Approximate values from a learned model for known or invented materials

A hafnium vacancy defect in hafnium orthosilicate (HfSiO₄) [#65] was studied in ML-DFT-HSE06 (remark: further charges may be stable), where its (1+/0) thermodynamic transition level above the valence band edge equals 0.72 eV. Within ML-DFT-HSE06, the arsenic self-interstitial in Mg₂Y₂NaAsS₄ [#12] (remark: further charges may be stable) is found to have a (1+/0) thermodynamic transition level above the valence band edge of 0.78 eV. The strontium self-interstitial in strontium orthogermanate (Sr₂GeO₄) [#14] was studied in ML-DFT-HSE06 (remark: further charges may be stable), where its (1+/0) thermodynamic transition level above the valence band edge equals 4.76 eV. Within ML-r²SCAN+rVV10 with HSE06 band edges, antisite antimony on the zinc sublattice in ZnCa₂Sb₂ [#36] (remark: further charges may be stable) is found to have a (1+/0) thermodynamic transition level above the valence band edge of 0.36 eV. An oxygen vacancy defect in BeYPO [#166] was studied in ML-DD-RSH-CAM (remark: further charges may be stable), where its (1+/0) thermodynamic transition level above the valence band edge equals 1.30 eV. Aluminum at the magnesium position in Cd₂Mg₂TeSe₃ [#5] was studied in ML-DFT-HSE06 (remark: further charges may be stable), where its (1+/0) thermodynamic transition level above the valence band edge equals 2.36 eV. Carbon at the oxygen position in Pb₃Li₁₄Na₂O₁₄ [#71] was studied in ML-DD-RSH-CAM (remark: further charges may be stable), where its (1+/0) thermodynamic transition level above the valence band edge equals 3.66 eV. Within ML-DFT-HSE06, aluminum at the calcium position in Nb₂ZrCaO₈ [#3] (remark: further charges may be stable) is found to have a (1+/0) thermodynamic transition level above the valence band edge of 4.28 eV.